Output of a DFT surrogate for possibly hypothetical materials (not simulated directly)

Calculations on ScCo2Ir2 (I4/mmm) with ML-r²SCAN (remark: without LO-TO splitting) yield a highest optical phonon frequency at Γ of 293 cm-1.